amorphous Fe51Co35B14; ML-DFT (r2SCAN) (remark: a learned potential made the glass); energy of formation ΔEf: 0.0 eV atom⁻¹
amorphous Mg59W41; ML-DFT (r2SCAN) (remark: a learned potential made the glass); energy of formation ΔEf: 0.4 eV atom⁻¹
a-Se0.72S0.14Sr0.14; ML-r²SCAN+rVV10 (remark: a learned potential made the glass); energy of formation ΔEf: -0.3 eV atom⁻¹
amorphous N33La67 at 2.624 g/cm³; ML-r²SCAN+rVV10 (remark: a learned potential made the glass); energy of formation ΔEf: -0.7 eV atom⁻¹
a-Ca0.71Zr0.29O1.29; ML-r²SCAN+rVV10 (remark: a learned potential made the glass); energy of formation ΔEf: -3.3 eV atom⁻¹
a-Ti0.52Nb0.27Al0.21O2.03; ML-r²SCAN+rVV10 (remark: a learned potential made the glass); energy of formation ΔEf: -3.1 eV atom⁻¹
a-SiO2-B2O3-Li2O (17.8 mol% B2O3 and 13.8 mol% Li2O, balance SiO2); ML-r²SCAN+rVV10 (remark: a learned potential made the glass); energy of formation ΔEf: -2.8 eV atom⁻¹
amorphous C43Si38H19 at 2.550 g/cm³; ML-r²SCAN+rVV10 (remark: a learned potential made the glass); energy of formation ΔEf: 0.1 eV atom⁻¹
a-SiBH (atomic ratio Si:B:H = 77:11:12, mass density 2.330 g cm⁻³); ML-r²SCAN+rVV10 (remark: a learned potential made the glass); energy of formation ΔEf: 0.3 eV atom⁻¹
amorphous Al42Nb36Cu22 oxide; ML-r²SCAN+rVV10 (remark: a learned potential made the glass); energy of formation ΔEf: -2.7 eV atom⁻¹
a-Al0.71Ti0.17Si0.12O1.65; ML-r²SCAN+rVV10 (remark: a learned potential made the glass); energy of formation ΔEf: -3.2 eV atom⁻¹
W0.63Bi0.3Zr0.07 metallic glass; ML-DFT (r2SCAN) (remark: a learned potential made the glass); energy of formation ΔEf: 0.5 eV atom⁻¹
a-S0.55Te0.45; ML-r²SCAN+rVV10 (remark: a learned potential made the glass); energy of formation ΔEf: 0.1 eV atom⁻¹
a-Sb0.57Se0.33Ge0.1; ML-r²SCAN+rVV10 (remark: a learned potential made the glass); energy of formation ΔEf: 0.0 eV atom⁻¹
amorphous Mg81P19 oxynitride with 36% N; ML-r²SCAN+rVV10 (remark: a learned potential made the glass); energy of formation ΔEf: -2.2 eV atom⁻¹
Ca0.64Hf0.24B0.12 metallic glass; ML-DFT (r2SCAN) (remark: a learned potential made the glass); energy of formation ΔEf: 0.1 eV atom⁻¹
a-Al0.53Y0.35B0.12Ox; ML-r²SCAN+rVV10 (remark: a learned potential made the glass); energy of formation ΔEf: -3.4 eV atom⁻¹
a-La0.48Si0.4Sr0.12O1.64; ML-r²SCAN+rVV10 (remark: a learned potential made the glass); energy of formation ΔEf: -3.5 eV atom⁻¹
a-Ta0.79Zr0.21Ox; ML-r²SCAN+rVV10 (remark: a learned potential made the glass); energy of formation ΔEf: -3.1 eV atom⁻¹
a-Al0.48Ba0.26Zn0.26O1.24; ML-r²SCAN+rVV10 (remark: a learned potential made the glass); energy of formation ΔEf: -2.8 eV atom⁻¹
a-C0.75P0.12B0.1Si0.03; ML-DFT (r2SCAN) (remark: a learned potential made the glass); energy of formation ΔEf: 0.3 eV atom⁻¹
La0.45Cr0.38As0.09Sb0.08 metallic glass; ML-r²SCAN+rVV10 (remark: a learned potential made the glass); energy of formation ΔEf: -0.3 eV atom⁻¹
amorphous Ge18Sb12Se70; ML-r²SCAN+rVV10 (remark: a learned potential made the glass); energy of formation ΔEf: -0.2 eV atom⁻¹
a-Al0.44La0.32Te0.24O1.62; ML-r²SCAN+rVV10 (remark: a learned potential made the glass); energy of formation ΔEf: -2.9 eV atom⁻¹
a-YBOx (Y:B = 80:20); ML-r²SCAN+rVV10 (remark: a learned potential made the glass); energy of formation ΔEf: -3.6 eV atom⁻¹
amorphous aluminum hafnium oxynitride (Al0.56Hf0.44O0.246N0.983); ML-r²SCAN+rVV10 (remark: a learned potential made the glass); energy of formation ΔEf: -1.9 eV atom⁻¹
amorphous silicon gallium oxynitride (Si0.68Ga0.32O0.718N0.748); ML-r²SCAN+rVV10 (remark: a learned potential made the glass); energy of formation ΔEf: -1.7 eV atom⁻¹
amorphous niobium oxynitride (NbO1.818N0.455); ML-r²SCAN+rVV10 (remark: a learned potential made the glass); energy of formation ΔEf: -2.5 eV atom⁻¹
amorphous Si57Y27Al16 oxynitride with 45% N; ML-r²SCAN+rVV10 (remark: a learned potential made the glass); energy of formation ΔEf: -2.4 eV atom⁻¹
amorphous silicon magnesium oxynitride (Si0.77Mg0.23O1.332N0.292); ML-r²SCAN+rVV10 (remark: a learned potential made the glass); energy of formation ΔEf: -2.6 eV atom⁻¹
a-Te0.4Sb0.21As0.2Ge0.19; ML-r²SCAN+rVV10 (remark: a learned potential made the glass); energy of formation ΔEf: 0.1 eV atom⁻¹
B0.37Co0.28Fe0.27Hf0.08 metallic glass; ML-DFT (r2SCAN) (remark: a learned potential made the glass); energy of formation ΔEf: -0.1 eV atom⁻¹